Estimates, from a fitted model

# ML-estimated band gap [eV]; ML-estimated bulk modulus [GPa]; ML-estimated formation energy [eV atom⁻¹]; ML-estimated maximum zone-centre phonon frequency [THz]; ML-estimated average atomic volume [Å³]
Cr1 Cu1 H2 O5 = 2.1 40.5 -1.25 70.4 10.8
Ba₀.₉₉SnZnAg₀.₀₁Se₄ = 2.3 29.0 -1.12 8.04 30
Sr3F3BiS2.85Se0.15 = 1.7 55 -2.66 11.4 21
La2 Mg1 O5 Sr1 = 5.1 118 -3.46 19.3 14.4
Ag1 Cd1 P1 S3 = 2.6 41.2 -0.44 15.6 21
Al2 Mn1 Rh3 S8 = 1.2 102 -0.88 13.0 17.8
Al3 Er1 S6 = 3.1 57 -1.59 14.7 21
FeCd2SbSe5 (Pnma) = 0.9 39.1 -0.45 7.37 25
Ho₁.₄₉In₀.₅₁O₃ = 4.5 155 -3.42 18.5 14.2
AuAl0.95Ga0.05Se2 = 2.0 59 -0.61 10.9 23
Cu1 O1 Sb1 Se1 = 1.0 79 -0.71 13.0 16.9
Cl3 Hg1 I1 Zn1 = 3.5 14.9 -0.94 10.1 31
I4 Rb3 Re3 Se4 = 1.5 15.0 -0.81 8.85 35
Hf1 O3 Tl2 = 2.5 45.8 -2.18 17.8 17.9
TbSO (Cmce) = 2.4 108 -2.89 17.0 17.2
Cu2 Gd2 O5 = 2.2 113 -2.46 19.5 13.1